All values below are estimates from a machine-learned model of what the named method would give, not calculations or measurements. Some random noise has been added.

For an interstitial Pt atom at the junction of Re and SiGe(110) (remark: an idealized interface), the dopant segregation energy (best interface site relative to the semiconductor interior, negative if the interface is preferred) expected from ML-estimated r2SCAN is -2.3 eV.
For Ni3Sn4 on Si(001) with one vanadium atom in an interstitial position at the interface (remark: an idealized interface), the bulk-to-interface transfer energy (dopant energy at the best interface site minus that in the semiconductor) expected from ML-estimated r2SCAN is -1.9 eV.
For the segregation energy of Sb substituting for Si at the plane of contact between LaGa2 and Si(110) (remark: an idealized interface), ML-estimated r2SCAN yields about -1.3 eV.
The ML-estimated r2SCAN result for the segregation energy of substitutional Si on the Ge site at the interface of Ge(001) with an overlayer of ZrSi (remark: an idealized interface) is 0.01 eV.
For the bulk-to-interface transfer energy (dopant energy at the best interface site minus that in the semiconductor) of the Cu_i defect at the boundary between Si(111) and a film of Cu (fcc) (remark: an idealized interface), ML-estimated r2SCAN yields -0.9 eV.
Evaluating the segregation energy (negative when the best interface site is more stable than a site inside the semiconductor) for Sb on a host lattice site sitting between the ScGa film and the SiGe(001) surface (remark: an idealized interface) with ML-estimated r2SCAN gives 0.1 eV.
Checked the ML-estimated r2SCAN interfacial dopant segregation energy for substitutional Ga at the Si(111) face beneath a layer of In (remark: an idealized interface) and got about -0.6 eV.
Next is an interstitial F atom sitting between the Ti3Pt5 (relaxed from COD 1522192) film and the Si(110) surface (remark: an idealized interface), where ML-estimated r2SCAN puts the minimum segregation energy (interface minus semiconductor interior, at the most favourable site) at -1.3 eV.
In ML-estimated r2SCAN, the dopant segregation energy (positive if the dopant prefers the semiconductor interior to every interface site) associated with Sn on the Si sublattice at the boundary between Si(001) and a film of Y2In (remark: an idealized interface) is -0.1 eV.
For an interstitial Ta atom at the buried interface of Mg-covered Si(111) (remark: an idealized interface), the interfacial dopant segregation energy at the ML-estimated r2SCAN level of theory is -1.15 eV.
The short answer is that the ML-estimated r2SCAN segregation energy (energy change on moving the dopant from inside the semiconductor to its most stable interface site) for the amorphous Dy0.6Hf0.4O1.7/SiGe3(001) interface with a single S atom replacing Si (remark: an idealized interface; a learned potential made the glass) is -2.61 eV.
ML-estimated r2SCAN segregation energy (final minus initial energy as the dopant leaves the semiconductor interior for the best interface site) for interstitial Zn at the buried interface of amorphous Ga2O3-covered Si3Ge(001) (remark: an idealized interface; a learned potential made the glass): -2.2 eV.
For the As-on-Si substitution at the boundary between Si(001) and a film of Ni3Sb (remark: an idealized interface), ML-estimated r2SCAN gives the solute segregation energy (energy with the dopant at its preferred interface site less that with it in the semiconductor) as -0.4 eV.
Note on the YTe/Si(111) heterointerface hosting interstitial Zr (remark: an idealized interface): dopant segregation energy (best interface site relative to the semiconductor interior, negative if the interface is preferred) with ML-estimated r2SCAN is about -1.0 eV.
